Formula & Theory & Remark & Total dielectric constant (electronic + ionic) \\
\hline
(In$_{2}$O$_{3}$)$_{0.667}$(ZnO)$_{0.267}$(HfO$_{2}$)$_{0.067}$ glass & ML-r²SCAN & a learned potential made the glass & 16.1 \\
W$_{31}$As$_{46}$B$_{23}$ glass (at.%) & ML-r²SCAN & a learned potential made the glass & 16.9 \\
amorphous Ta68Bi32 oxide & ML-r²SCAN & a learned potential made the glass & 23.2 \\
(ZrO$_{2}$)$_{0.52}$(SiO$_{2}$)$_{0.48}$ glass & ML-r²SCAN & a learned potential made the glass & 11.2 \\